Estimates, from a fitted model

# ML-estimated θ_D [K]; ML-estimated polycrystalline shear modulus [GPa]
Mo7Hf3, 344, 79
Cu2Si, 382, 53
Y2Sb4Te9, 183, 19.9
Ca2MnSn3, 250, 30.6
ZrSe1.96O0.04 (P-3m1), 218, 23.7
DyOs2, 266, 77
V2.92Ge0.22Sn0.8Se2, 323, 52
MoAs, 440, 106
Sc5Si2Pb, 397, 63
S0.04Se0.96, 149, 9.3
NaReO3, 474, 87
Na6Si2S7, 296, 13.1
Sr2Zn0.99Ni0.01O3, 399, 50
Y2TiGa8, 326, 45.9
Nb0.4Ta0.6, 254, 55
Cu0.3Zn0.7, 372, 47.3
LaNi3Se, 268, 41.6
TlVS2, 217, 25.0
LuNiGe, 300, 62
Cs2FeC5SN6, 229, 12.2
Mn0.74Ta0.26 (Im-3m), 384, 93
AlIn2P3, 350, 37.8
CdSiSb2, 223, 24.8
CaFe2C2, 445, 57
LaAu2Zr, 155, 23.1
Si4As6Pd7, 255, 37.8
PbTe0.7Pd0.3, 147, 17.9
CaBr3, 148, 7.0
Ba4TaSm3O12, 370, 61
Cr0.97Ta0.03, 602, 118
Sn6NO, 195, 23.8
EuBAu (P6_3/mmc), 219, 37.7